Sr2La4Mg9Pd3 (R-3m) was studied in ML-r2SCAN, where its stiffness matrix element C33 equals 67 GPa. Within ML-r2SCAN, GdTiNi2Cu2Al2 (P-4m2) is found to have a stiffness matrix element C33 of 167 GPa. LaTlCu2S2 (Pnma) was studied in ML-r2SCAN+rVV10, where its stiffness matrix element C33 equals 91 GPa. Within ML-r2SCAN+rVV10, FrCuAsGaTe4 (I-4) is found to have a stiffness matrix element C33 of 41 GPa. Sc4SiN2S (P-6m2) was studied in ML-r2SCAN, where its stiffness matrix element C33 equals 277 GPa. Within ML-r2SCAN, SnFeAl4 (Pmma) is found to have a stiffness matrix element C33 of 150 GPa. Within ML-r2SCAN, MgTi2N3 (Immm) is found to have a stiffness matrix element C33 of 501 GPa. Ru4GaGe3 (P4/mmm) was studied in ML-r2SCAN, where its stiffness matrix element C33 equals 398 GPa. Within ML-r2SCAN, NdMo5C4 (C2/m) is found to have a stiffness matrix element C33 of 398 GPa. GaPd13 (C2/m) was studied in ML-r2SCAN, where its stiffness matrix element C33 equals 246 GPa. NiBSe3 (C2/m) was studied in ML-r2SCAN+rVV10 and r2SCAN, where its stiffness matrix element C33 equals 42 GPa. Within ML-r2SCAN, GaTi15O32 (C2) is found to have a stiffness matrix element C33 of 318 GPa. Within ML-r2SCAN, Sn3IrF3 (R3m) is found to have a stiffness matrix element C33 of 80 GPa. Within ML-r2SCAN, W2Co5 (P4/mbm) is found to have a stiffness matrix element C33 of 423 GPa. Cs2VO2(PO4) (P21/c) was studied in ML-r2SCAN, where its stiffness matrix element C33 equals 46 GPa. Within ML-r2SCAN, La6In4Ni11MoPt (C2/m) is found to have a stiffness matrix element C33 of 135 GPa. SrHg3Al (I4mm) was studied in ML-r2SCAN, where its stiffness matrix element C33 equals 73 GPa. Y5Ce4P4 (C2/m) was studied in ML-r2SCAN, where its stiffness matrix element C33 equals 104 GPa. Within ML-r2SCAN, Pt5In3 (Cmmm) is found to have a stiffness matrix element C33 of 246 GPa. Within ML-r2SCAN, Ti3Cr3Co2 (P-3) is found to have a stiffness matrix element C33 of 233 GPa. La2Y2GaSe2 (P-3m1) was studied in ML-r2SCAN+rVV10, where its stiffness matrix element C33 equals 102 GPa. Within ML-r2SCAN+U, Sc8N4Cl3F9 (Ibam) is found to have a stiffness matrix element C33 of 139 GPa. Within ML-r2SCAN, La2AlSi (P21/m) is found to have a stiffness matrix element C33 of 99 GPa. Within ML-r2SCAN, CaMg9Cu3 (C2/m) is found to have a stiffness matrix element C33 of 80 GPa.